None of the values below was calculated or measured; each is a machine-learned estimate of what the named method would yield. Some random noise has been added.

This section concerns a single molybdenum interstitial added to the vacancy-dopant cluster Sn3V in diamond cubic Si (Fd-3m), whose trap binding energy (last interstitial only, all species neutral, positive if trapped) in ML-hybrid DFT (HSE06) is 2.3 eV.
Entry for the B_i defect held at a monovacancy with four Ge substituted in its first shell in diamond cubic silicon (Fd-3m, #227) (remark: all defects neutral): ML-hybrid DFT (HSE06) binding energy of the added interstitial = about 6.55 eV.
Going by ML-hybrid DFT (HSE06), the pair binding energy (energy released on pairing) for neutral pair from neutral constituents for a substitutional vanadium impurity neighboring a substitutional arsenic impurity in diamond cubic silicon should be about 0.86 eV.
For the As_Ge-Cuᵢ associate in zinc blende SiGe (modeled as an ordered alloy), the binding energy (positive if they attract) (between neutral defects) expected from ML-hybrid DFT (HSE06) is 0.08 eV.
Estimated interstitial trapping energy for the vacancy-centred SeV cluster in Ge (germanium) with lithium at an interstitial site attached (remark: all defects neutral) (ML-hybrid DFT (HSE06)): 1.88 eV.
If ML-hybrid DFT (HSE06) is used for a pair made of a zirconium interstitial defect and a fluorine interstitial defect in zinc-blende Si0.5Ge0.5 (ordered alloy), the resulting E_bind (neutral pair from neutral constituents, isolated defects minus complex) is 1.44 eV.
The ML-hybrid DFT (HSE06) data give the binding energy (positive if they attract) (between neutral defects) for Ge-site N neighboring Ge-site vanadium in zinc-blende SiGe (atomically ordered alloy) as 1.11 eV.
Estimated binding energy Eb (neutral pair from neutral constituents, isolated defects minus complex) for a Mo substitutional neighboring a Ga substitutional in diamond-cubic germanium (ML-hybrid DFT (HSE06)): -0.4 eV.
Using ML-hybrid DFT (HSE06), we find that the pairing energy (neutral pair from neutral constituents, positive means attraction) for a Ge vacancy paired with a substitutional Hf impurity (V_Ge–Hf_Ge) in Ge is about 2.46 eV.
Property: interstitial detachment energy (cost of moving the added interstitial far from the cluster, all species neutral); system: a vacant site bordered by four Al in substitutional positions in Si-I with a single sodium interstitial attached; ML-hybrid DFT (HSE06) value: about 1.5 eV.
When a complex of one vacancy and one Te and one C on adjoining lattice sites in diamond cubic Si is treated with ML-hybrid DFT (HSE06), the full dissociation energy (cost of separating the cluster into a vacancy and individual dopants, all neutral) is 3.47 eV.
What does ML-hybrid DFT (HSE06) give for the sequential binding energy (energy with which the preformed neutral cluster holds one further neutral interstitial) of interstitial copper trapped by a vacancy decorated with two Ge on adjacent substitutional sites in diamond cubic silicon (Fd-3m, no. 227)? about 3.73 eV.
This section concerns a Li–W defect pair (Li_{i}–W_{i}) in diamond cubic Si, whose pair binding energy for neutral defects (isolated defects minus complex) in ML-hybrid DFT (HSE06) is 0.6 eV.
The ML-hybrid DFT (HSE06) number for the total binding energy (energy released on assembling the neutral cluster from isolated neutral defects) of a vacancy with three Bi and one P on neighbouring lattice sites in diamond cubic Si is 7.3 eV.
ML-hybrid DFT (HSE06) | Na on Si's site next to interstitial Ag in zinc-blende SiGe (F-43m, an ordered alloy) | binding energy E_b for neutral defects (positive = bound) | 3.2 eV
For a pair made of germanium-site antimony and the platinum interstitial in zincblende SiGe (No. 216, an ordered alloy), the complex binding energy (energy cost of separating the pair) for neutral defects expected from ML-hybrid DFT (HSE06) is 0.36 eV.
